rhombohedral Al₂O₃ (0001) on a ZnAl₂O₄ (100) substrate; ML-r2SCAN+rVV10; interface dipole Δ: -1.1 eV
Fm-3m Rh(111) on Fddd Ag2SO4(011); ML-r2SCAN+rVV10; interface dipole Δ: 0.2 eV
Tl₂PtCl₆ (110) on a GaAs (110) substrate; ML-r2SCAN+rVV10; interface dipole Δ: 0.7 eV
F-43m CuBr(110) on R-3m RbLuSe2(10-14); ML-r2SCAN+rVV10; interface dipole Δ: 1.2 eV
P63/mmc C(0001) on Pn-3m Cu2O(111), fit 2; ML-r2SCAN+rVV10; interface dipole Δ: -0.7 eV
Fm-3m NaBr(110) on Fm-3m GeTe(111); ML-r2SCAN+rVV10; interface dipole Δ: -0.5 eV
Ca₂Si (100) on a ScAl₃N₄ (010) [wurtzite (11-20)] substrate; ML-r2SCAN+rVV10; interface dipole Δ: -0.5 eV
PbS (100) on a BeTe (100) substrate; ML-r2SCAN+rVV10; interface dipole Δ: -1.4 eV
SrAs (101̄0) on a BeTe (100) substrate, lattice match 2; ML-r2SCAN+rVV10; interface dipole Δ: -2.0 eV
PbF₄ (001) on a La₂O₂S (011̄1) substrate, lattice match 3; ML-r2SCAN+rVV10; interface dipole Δ: 3.0 eV
ThTe (110) on a SrWO₄ (001) substrate; ML-r2SCAN+rVV10; interface dipole Δ: -0.2 eV
Al₅C₃N (0001) on a SrGeO₃ (101̄) substrate; ML-r2SCAN+rVV10; interface dipole Δ: 0.4 eV